Calculated results with some random noise added

monoclinic HfO2 [P21/c], Mg substituting for Hf next to N on the O sublattice by approximate HSE06 => thermodynamic +2/+1 level above the valence band 1.83 eV